Approximate values from a learned model for possibly hypothetical materials (not simulated directly):

Calculations on tetragonal PrSF(001) with an orthorhombic Zn$_2$SnO$_4$(100) [spinel (110)] overlayer with ML-r2SCAN+rVV10 with HSE06 band edges (remark: 4f levels left out) yield a valence offset (film less substrate) of -0.78 eV.